Surrogate-model predictions

zinc-blende SiC, Ge on Si's site next to S on C's site | estimated HSE06 | E_B (neutral): -0.09 eV
HfZrO4 in Pc, manganese atom occupying a zirconium site paired with a V_Hf vacancy, an ordered alloy | ML-predicted HSE06 | binding energy (positive if they attract) (Mn_Zr(-1) + v_Hf(-4) → Mn_Zr–v_Hf(-5)): -0.26 eV
c-BN, first-neighbour pair formed by the Na-on-B substitution and Ga occupying one B site | surrogate HSE06 (remark: shallow levels aren't counted) | transition level above valence band (0/-1): 1.72 eV
zinc-blende GaAs, extra H atom between lattice sites adjacent to the La_Ga substitutional defect | surrogate HSE06 | pair binding energy at total charge -1: 0.29 eV
wurtzite GaN in P63mc, Te on N's site next to interstitial Na | estimated HSE06 | neutral-state association energy: -0.2 eV
monoclinic HfO2, one Al atom in place of a host Hf atom in the first coordination shell of Fe at an interstitial site | ML-predicted HSE06 | binding energy (attraction positive) for Al_Hf(-1) + Fe_i(0) → Al_Hf–Fe_i(-1): 0.66 eV
α-quartz SiO2, interstitial N next to interstitial Na | ML-predicted HSE06 | binding energy for N_i(0) + Na_i(+1) → N_i–Na_i(+1): 0.41 eV
monoclinic ZrO2, one F atom in place of a host O atom next to interstitial Cr | ML-predicted HSE06 (remark: shallow levels aren't counted) | 0/-1 thermodynamic level (from VBM): 4.92 eV
zinc-blende CdTe, As on Cd's site next to B on Cd's site | ML-HSE06 | binding energy associated with As_Cd(+1) + B_Cd(+1) → As_Cd–B_Cd(+2): -0.01 eV
C in Fd-3m, Ge on the C site next to a Mn atom at an interstitial site | ML-predicted HSE06 | equilibrium binding energy at the conduction band's bottom: 0.74 eV
germanium, Bi on Ge's site next to Te on Ge's site | ML-estimated HSE06 (remark: shallow levels aren't counted) | energy of the +3/+1 transition above the valence band top: 0.24 eV
zinc-blende AlAs, 1NN complex of C at a site normally held by As with Ca substituting for Al | ML-predicted HSE06 (remark: shallow levels aren't counted) | ε(0/-1) referenced to the valence band edge: 0.34 eV
fluorite CaF2, nearest-neighbour pair of one H atom in an interstitial position and a single In atom replacing Ca | ML-estimated HSE06 | binding energy of the neutral pair: 3.66 eV
wurtzite AlN in P63mc, B_Al substitutional defect in the first coordination shell of As on the N sublattice | estimated HSE06 | binding energy (positive if they attract) (Fermi level at the valence band's top): 1.94 eV
zinc-blende InP, O atom occupying a P site paired with substitutional Ta on the In sublattice | ML-estimated HSE06 | binding energy for E_F pinned at the conduction band's bottom: 0.66 eV
β-Ga2O3, Re on Ga's site next to Si on Ga's site | ML-predicted HSE06 | binding energy (positive if they attract) (between neutral defects): 0 eV